Al1 Se3 Tl1 (space group #9), Tl-site vacancy | ML-HSE (remark: further charges may be stable) | E(0/1-) - E_VBM 0.32 eV
glassy SiCaBMgOx (Si:Ca:B:Mg = 45:28:15:12) | ML-r2SCAN+rVV10 (remark: a learned potential made the glass) | mass per unit volume 2.64 g cm⁻³
Lu3Ti gate electrode on a-Al2O3 | ML-r²SCAN (remark: a learned potential made the glass; this method failed a lab check) | effective work function of the metal on the dielectric 3.39 eV
Cr8 N1 (space group #136), (100) slab | ML-r²SCAN | work function 4.33 eV
cesium auride (CsAu) (space group #221) | ML-r²SCAN | ΔHf -0.35 eV/atom
Zr3GaC4 (space group Pm-3m), (110) surface | ML-r²SCAN | surface formation energy 1.44 J/m2
zirconium (Zr) (space group #227), P in dilute solid solution | ML-r²SCAN | enthalpy of solution from the pure element -1.76 eV
Se1 Zr3 (space group #167), neutral Se-site vacancy, at the Se-rich extreme | ML-r²SCAN | E_form 4.24 eV
V(110) on Nb2O5(110) | ML-r2SCAN+rVV10 with HSE06 band edges | n-type barrier height 0.21 eV
Ru with Au in solid solution (800 K) | ML-r²SCAN | segregation free energy at grain boundaries (ΔF_seg) -0.69 eV
B12 Ta2 V3 (space group #12) | ML-r²SCAN | electron-phonon resistivity at 300 K 16.0 μΩ-cm
glassy GeZnInOx (Ge:Zn:In = 51:27:22) | ML-r2SCAN+rVV10 (remark: a learned potential made the glass) | Young modulus 83 GPa
Immm LiC(101) on P-3m1 BaMg2Bi2(10-11) | ML-r2SCAN+rVV10 with HSE06 band edges | hole barrier from LiC into BaMg2Bi2 -4.01 eV
glassy aluminum lanthanum oxide (Al0.73La0.27O1.5) | ML-r2SCAN+rVV10 (remark: a learned potential made the glass) | Young modulus 112 GPa
As1 In3 Se3 (space group #8), (11-2) slab | ML-r2SCAN+rVV10 | VBM depth below vacuum 5.69 eV
Mg3 Pd1 Pt2 (space group #64) | ML-r²SCAN | estimated E_gap 0.00 eV
LaBiSbO6 (space group P2/c) | ML-r2SCAN+rVV10 | ΔHf -2.10 eV/atom
Al6 O13 Sn1 Tl4 (space group #120) | ML-r²SCAN | modulus of elasticity in shear 32.5 GPa
Ag2 Al2 Hg1 Pr1 (space group #65) | ML-r²SCAN | compression modulus 86 GPa
Y(0001)/monolayer PbI2 | ML-r2SCAN+rVV10 | unrelaxed work of separation W_sep 3.15 J/m2
Se5 Th2 (space group #60), As substituting for Se, in the growth limit that most favours this defect | ML-r2SCAN with HSE06 band edges (remark: further charges may be stable) | formation energy with the Fermi level at midgap 0.47 eV
Au4 Fe9 Ni3 Ti20 (space group #57) | ML-r²SCAN | ΔHf -0.27 eV/atom
O6 Sn1 Zn5 (space group #12), O self-interstitial | ML-r2SCAN with HSE06 band edges (remark: further charges may be stable) | E(0/1-) - E_VBM 0.79 eV
Mg1 Ni2 Ti1 (space group #225), (110) slab | an ML model of the study of adsorption in HSE06 (starting from r2SCAN's structures) | H adsorption energy (HSE06) -0.90 eV
amorphous SiO2/HfO2 with a dipole layer of Ge oxide (3.6×10¹⁴ cations/cm²) | ML-r²SCAN (remark: a learned potential made the glass; this method failed a lab check; the HfO2 is largely crystalline) | threshold voltage shift ΔVth -0.060 V
C4 Ca7 F1 Nb1 O17 (space group #7), Ca-site vacancy, in the growth limit that most favours this defect | ML-r2SCAN with HSE06 band edges (remark: further charges may be stable) | formation energy with the Fermi level at midgap 0.84 eV
Li4Cd10Ga8Bi5 (space group Pmmn) | ML-r²SCAN | estimated E_gap 0.00 eV
Mg2 O8 Pd3 (space group #186), temperature: 300 | ML-r²SCAN | isotropic average of the lattice thermal conductivity tensor at 300 K without isotopic disorder (phonon Boltzmann equation, r2SCAN meta-GGA) 22.2 W/mK
B8 Ga1 Ni9 (space group #63) | ML-r²SCAN | mean linear CTE at 300 K 9.3 ppm/K
Bi2 Ni4 P2 Sr3 (space group #71) | ML-r2SCAN+rVV10 | modulus of elasticity in shear 31.5 GPa
ordered Cs0.5Rb0.5Bi (space group #19), 300 K | ML-r²SCAN | lattice contribution to thermal conductivity in the isotopically pure limit 0.260 W/mK
TaVSn4Pt18 (space group C2/m) | ML-r²SCAN | modulus of elasticity in shear 78 GPa